Approximate values from a learned model

[ML-r²SCAN] LaZrFe10 (space group Pmmm), (012) surface: work function φ = 3.59 eV
[ML-HSE06] Al₅Ga₁₀Si₆Ge₃N₃ (space group P2), Ge_N defect (remark: further charges may be stable): trap level E_t − E_v (0/1-) = 0.27 eV
[ML-r²SCAN] CeMgZr₃N₆ (space group Cmc2₁) (remark: without LO-TO splitting): maximum zone-center phonon frequency (no LO-TO splitting) = 691 cm^-1
[ML-r²SCAN] ZrSc₂Al₃Fe (10-11) (space group P6₃/mmc): work function φ = 3.68 eV
[ML-r²SCAN] zirconia covered by crystalline W₃Ir, with 7 interfacial O atoms per nm² (remark: a learned potential made the glass; this method failed a lab check): effective work function (EWF) = 4.68 eV
[ML-r2SCAN+rVV10] silicon strontium oxynitride glass (Sr/(Si+Sr) = 0.26, N/(N+O) = 0.23) (remark: a learned potential made the glass): formation energy = -2.62 eV/atom
[ML-RPBE] ScZr₂Ir₃ (211) (space group Im-3m): DFT-RPBE OH adsorption energy = -1.56 eV
[ML-HSE06] ZnSiAsP (space group I2₁2₁2₁), Mn_Zn defect (remark: further charges may be stable): trap level E_t − E_v (1+/0) = 0.01 eV